1. Se5S [C2, #5]: ML-r2SCAN+rVV10 formation enthalpy 0.0 eV atom⁻¹
2. SrGa2Al3 [P6/mmm, #191]: ML-DFT (r2SCAN) formation enthalpy -0.2 eV atom⁻¹
3. InLaPt4 [F-43m]: ML-DFT (r2SCAN) formation enthalpy -0.9 eV atom⁻¹
4. MgZnSb3Pd7 [P4/mmm, #123]: ML-DFT (r2SCAN) formation enthalpy -0.4 eV atom⁻¹
5. La2PdTe [Cmcm, #63]: ML-DFT (r2SCAN) formation enthalpy -1.3 eV atom⁻¹
6. C24H42As2Br2Pd [P-1]: ML-r2SCAN+rVV10 formation enthalpy -0.1 eV atom⁻¹
7. PdGe14Si17 [Pm]: ML-DFT (r2SCAN) formation enthalpy 0.0 eV atom⁻¹
8. Mg2FeSb4Se9 [C2/m, #12]: ML-DFT (r2SCAN) formation enthalpy -0.6 eV atom⁻¹